According to ML-r²SCAN+rVV10, tetragonal SrZnF₄(112) on top of trigonal ZrSe₂(0001) (remark: this method failed a lab check) has a work of separation (WoS) of 0.31 J/m^2. At the ML-r²SCAN+rVV10 level, Pm-3m FeNi3(111) on P21/c As2Se3(010), fit 2 (remark: this method failed a lab check) shows a work of separation (WoS) of 1.64 J/m^2.